Approximate values from a learned model for materials that may not exist:

We ran ML-DFT (r2SCAN) on Ga7Si14Sn2Pt38 (Immm) and found that its θ_Debye is 272 K. We ran ML-HSE06+D3 on Sr2SeI2 (R-3m) and found that its mean atomic volume is 37.1 Å3/atom. When BaCa8Ag4 (I4/mmm) is calculated with ML-DFT (r2SCAN), the Im ε_inter at ħω = 3 eV is 2.27. We ran ML-DFT (r2SCAN) on La5Zr2Ga2Cu2Pd12 (I-43m) and found that its volume-specific absorption cross-section σ_abs/V of a small sphere in H₂O (400–700 nm) is 15.8 μm²/μm³.